Surrogate-model predictions (not first-principles results):

We ran ML-DFT-r2SCAN on Ag2PtF6 [P42/mnm] and found that its hole effective mass m_h* is 5.4 m_e. We ran ML-r2SCAN+rVV10 on Sn3Ir4Pd2S18 [Pmmn] and found that its E_f is -0.43 eV per atom. We ran ML-r2SCAN+rVV10 with HSE06 band edges on the CaCrO4(100)/BaS(100) interface, lattice match 2 and found that its valence band offset (CaCrO4 relative to BaS) is -2.84 eV. We ran ML-r2SCAN+rVV10 with HSE06 band edges on Al_Mg in Mg2HgTe3 [Cc] (in the growth that favours it most) (remark: further charges may be stable) and found that its energy of defect formation with the Fermi level at the gap centre is 0.07 eV. We ran ML-DFT-HSE06 on La3InTe6 [P21212] and found that its electronic dielectric constant is 10.3. We ran ML-r2SCAN+rVV10 on the (110) surface of ordered Hg0.4Zn0.6S [Imm2] (from the bulk band edges) and found that its IP is 5.97 eV. When CuNi2Sn2F10 [C2] is calculated with ML-r2SCAN+U, the hole effective mass m_h* is 5.0 m_e. We ran ML-r2SCAN with HSE06 band edges on Mg_Dy in RbDyO2 [R-3m] (remark: further charges may be stable; 4f levels left out) and found that its acceptor ionization energy (0/-) is 1.19 eV. When SrSnTe2O9 [I-42d] is calculated with ML-DFT-r2SCAN, the optical dielectric constant calculated with r2SCAN is 3.44. When the (001) surface of Ti3C2 [Fddd] is calculated with ML-DFT-r2SCAN, the WF is 3.49 eV. When Cs3Zn2PbO11 [P-1] is calculated with ML-r2SCANh, the predicted energy gap is 2.26 eV. We ran ML-DFT-r2SCAN on one gallium and one vanadium atom with their lattice sites swapped in V2Cr9GaC7 [P6mm] (charge: 0) and found that its formation energy of a close antisite pair is 2.44 eV.